Surrogate-model predictions

Formula  Method  Remark  Work of separation [J/m²]
Ti4O5(101) deposited on Ta2Si(211)  ML-estimated r2SCAN+rVV10  -  3.74
brookite-type TiO2(001) covered by Hf(0001)  ML-estimated r2SCAN+rVV10  this method failed a lab check: a work of adhesion's change between two substrates  2.9
Fe(100) deposited on LiBr(110)  ML-estimated r2SCAN+rVV10  this method failed a lab check: work of separation  0.55
LaGaO3(120) covered by CoAl(110)  ML-estimated r2SCAN+rVV10  this method failed a lab check: a work of adhesion's change between two substrates  1.35
Ce(001) on AlF3(11−20) (rhombohedral trifluoride structure)  ML-estimated r2SCAN+rVV10  this method failed a lab check: a work of adhesion's change between two substrates  0.93
SmRh(111) deposited on rhombohedral MoS2(0001)  ML-estimated r2SCAN+rVV10  this method failed a lab check: work of separation  1.55
TaSe3(001) deposited on ScAl3(110)  ML-estimated r2SCAN+rVV10  -  1.53
Re(0001) deposited on InS(010)  ML-estimated r2SCAN+rVV10  this method failed a lab check: work of separation  2.75
I4/mcm Ta2Si(211) on Im-3m Li(110)  ML-estimated r2SCAN+rVV10  -  2.14
TbHg(111) deposited on YB2(10-11)  ML-estimated r2SCAN+rVV10  -  2.33
Y4C5(010) deposited on TiSi(001)  ML-estimated r2SCAN+rVV10  -  3.83
monoclinic MoO2(010) deposited on YbIn(110)  ML-estimated r2SCAN+rVV10  -  2.01
Sb2Te(0001) deposited on Cu2GeTe3(101)  ML-estimated r2SCAN+rVV10  -  0.53
K3AuO(100) deposited on Bi12GeO20(100)  ML-estimated r2SCAN+rVV10  -  0.95
LaRu2(111) deposited on BeO(0001)A  ML-estimated r2SCAN+rVV10  this method failed a lab check: work of separation  2.19
AgScO2(0001) deposited on Si(110)  ML-estimated r2SCAN+rVV10  -  2.11
TaRu(101) deposited on PtCoO2(01-12)  ML-estimated r2SCAN+rVV10  -  3.71
Pt2Ge(10-10) deposited on Hf(10-11)  ML-estimated r2SCAN+rVV10  -  4.78
WB(112) deposited on ScSe(100)  ML-estimated r2SCAN+rVV10  -  2.13
InAs(110) deposited on RbBr(110)  ML-estimated r2SCAN+rVV10  -  0.23
ScPd3(111) deposited on ThTe(111)  ML-estimated r2SCAN+rVV10  -  3.23
BaAg2(011) deposited on HfIr3(111)  ML-estimated r2SCAN+rVV10  -  2.17
VC(110) covered by Tl(0001)  ML-estimated r2SCAN+rVV10  this method has passed no lab check, and failed one on pairs that react  1.83
hexagonal GaN(11-20) deposited on monoclinic HfZrO4(102) [ferroelectric hafnia (210)]  ML-estimated r2SCAN+rVV10  -  1.58